We used a machine-learned model to estimate what the named method would give for every value below; these are not calculations or measurements. Some random noise has been added.

ML-estimated HSE06 pair binding energy for a single Ag interstitial paired with the S interstitial at nearest-neighbour distance in Ge (remark: all defects neutral): 0.84 eV.
This section concerns a single Zn2In2V defect in Ge (Fd-3m) (remark: all defects neutral), whose total binding energy in ML-estimated HSE06 is 4.17 eV.
Applied to the complex formed when one Nb atom in an interstitial position joins the dopant-decorated vacancy P4V in Si, ML-estimated HSE06 gives the interstitial binding energy (relative to the existing neutral cluster and a distant neutral interstitial, positive if bound) as about 1.8 eV.
Estimated neutral-state binding energy for the 1NN complex of one Pt atom in an interstitial position with Pd substituting for Si in silicon (ML-estimated HSE06): about 1.6 eV.
ML-estimated HSE06 predicts the defect-defect binding energy for Mo on a host lattice site and an interstitial Mo atom side by side in Si (Fd-3m) (remark: all defects neutral) to be 2.3 eV.
